Surrogate-model predictions

When interstitial Ti diffusion in SiC [F-43m] (3C, charge +1) is calculated with ML-estimated HSE06, the migration enthalpy is 2.18 eV. When interstitially diffusing Co carrying total charge 0 in Al2O3 [R-3c] (corundum) is calculated with ML-estimated r2SCAN, the diffusion barrier is 1.7 eV. We ran ML-predicted HSE06 on Lu on Si's site next to N on Si's site in beta-Si3N4 and found that its complex binding energy for total charge -4 is -0.14 eV. When a complex of Mn substituting for Zr and W substituting for Zr in monoclinic ZrO2 is calculated with ML-estimated HSE06, the binding energy (positive if they attract) (Mn_Zr(-1) + W_Zr(+2) → Mn_Zr–W_Zr(+1)) is 0.65 eV. When Fe at a site normally held by Hf next to the Zr_Hf substitutional defect in polar orthorhombic HfO2 is calculated with estimated HSE06, the binding energy in the neutral charge state is 0.03 eV. When Mg on Ga's site next to Sn on Ga's site in zinc-blende GaP is calculated with ML-estimated HSE06, the fixed-charge binding energy for Mg_Ga(-1) + Sn_Ga(+1) → Mg_Ga–Sn_Ga(0) is 0.34 eV. We ran estimated HSE06 on migration of interstitial N in MgO [Fm-3m] (rock-salt, charge +3) and found that its hopping barrier for long-range diffusion is 1.37 eV. When Te at an O site next to a Be interstitial in sinoite (Si2N2O) is calculated with ML-estimated HSE06, the binding energy (positive if they attract) (between neutral defects) is 1.22 eV. When a Sn atom occupying a Mo site beside O replacing a S atom in bulk 2H-MoS2 is calculated with ML-predicted HSE06, the complex binding energy for total charge -1 is 0.29 eV. When Sn at a site normally held by C directly beside one O atom in an interstitial position in diamond is calculated with estimated HSE06 (remark: shallow levels aren't counted), the 0/-2 thermodynamic level (from VBM) is 3.8 eV. We ran ML-estimated HSE06 on a complex of Cd in place of one Zn atom and a Cu interstitial in zinc-blende ZnS [F-43m] (remark: shallow levels aren't counted) and found that its +2/+1 charge-state transition energy above the VBM is 0.35 eV. We ran ML-r2SCAN on the -4 state of Sr_In + V_In complex in InP [F-43m] (zinc-blende) and found that its migration barrier is 2.09 eV. When P on Ge's site next to interstitial Na in SiGe, ordered as zinc blende (the real alloy is random) is calculated with ML-estimated HSE06, the fixed-charge binding energy (q = 0) is 0.24 eV. We ran ML-estimated HSE06 on a W atom occupying a Si site next to a Li interstitial in silicon and found that its binding energy of the +3 complex is -0.65 eV. When a complex of lanthanum substituting for beryllium and a niobium atom occupying a beryllium site in wurtzite BeO is calculated with estimated HSE06, the Fermi-level-dependent binding energy at the valence band's top is -1.89 eV. We ran ML-predicted HSE06 on the first-neighbour pair formed by the V_Zn defect and As substituting for Zn in crystalline InGaZnO4, with Ga and Zn ordered in rows and found that its binding energy (positive if they attract) (Fermi level at the conduction band's bottom) is 1.04 eV. When a Sr_Si substitution beside beryllium in place of one silicon atom in α-quartz SiO2 [P3221] is calculated with ML-estimated HSE06, the binding energy (positive if they attract) (Be_Si(-1) + Sr_Si(0) → Be_Si–Sr_Si(-1)) is 2.88 eV. When La on Zn's site next to a vacancy of O in wurtzite ZnO is calculated with surrogate HSE06, the binding energy (positive if they attract) (between neutral defects) is 0.29 eV. We ran estimated HSE06 on a single Zr atom replacing Ga as a nearest neighbour of interstitial Ga in wurtzite GaN [P63mc] (remark: shallow levels aren't counted) and found that its +4/+2 level relative to the VBM is 1.52 eV. We ran ML-predicted HSE06 on a complex of interstitial copper and an extra, interstitial hydrogen atom in hexagonal La2O3 and found that its binding energy of the complex formed via Cu_i(+2) + H_i(+1) → Cu_i–H_i(+3) is -0.1 eV. When Ge on B's site next to interstitial Be in cubic BN is calculated with surrogate HSE06 (remark: shallow levels aren't counted), the (0/-1) level measured from the valence band maximum is 5.34 eV. We ran ML-HSE06 on I on O's site next to interstitial Cu in anatase TiO2 [I41/amd] and found that its E_B (neutral) is 0.04 eV. When Cl on O's site next to Na on Ga's site in β-Ga2O3 [C2/m] is calculated with ML-predicted HSE06, the complex binding energy, Cl_O(+1) + Na_Ga(-1) → Cl_O–Na_Ga(0) is 1.01 eV. We ran estimated HSE06 on substitutional Mo on the W sublattice paired with a Ta_W substitution in bulk 2H-WSe2 and found that its complex binding energy for total charge -1 is -0.16 eV. We ran estimated HSE06 on Nb at a site normally held by Cu adjacent to the In_Cu substitutional defect in Cu2O [Pn-3m] (remark: shallow levels aren't counted) and found that its (+3/+2) level measured from the valence band maximum is 0.15 eV. When O on Se's site next to a vacancy of Zn in zinc-blende ZnSe [F-43m] is calculated with estimated HSE06 (remark: shallow levels aren't counted), the thermodynamic -1/-2 level above the valence band is 0.78 eV. When O at a site normally held by N paired with an extra K atom between lattice sites at nearest-neighbour distance in wurtzite AlN is calculated with estimated HSE06 (remark: shallow levels aren't counted), the +2/0 level below the conduction band minimum is 1.45 eV. We ran ML-predicted r2SCAN on the Be_Cd–V_Cd complex with charge -2 in CdTe [F-43m] (zinc-blende) and found that its rate-limiting migration barrier is 1.58 eV. We ran ML-HSE06 on the first-neighbour pair formed by one F atom in an interstitial position and an interstitial Li atom in diamond-cubic Ge [Fd-3m] and found that its binding energy for all-neutral constituents is 1.3 eV. We ran ML-r2SCAN on the -1 state of mobile interstitial Al in HfZrO4 [Pc] (ordered ferroelectric) and found that its hopping barrier for long-range diffusion is 1.5 eV. We ran estimated HSE06 on F on O's site next to Sb on Si's site in ZrSiO4 [I41/amd] and found that its Fermi-level-dependent binding energy at mid-gap is -0.33 eV. When Sn on the Sc sublattice immediately neighbouring the V_Sc defect in C-type Sc2O3 is calculated with surrogate HSE06 (remark: shallow levels aren't counted), the ε(-2/-4) referenced to the valence band edge is 5 eV.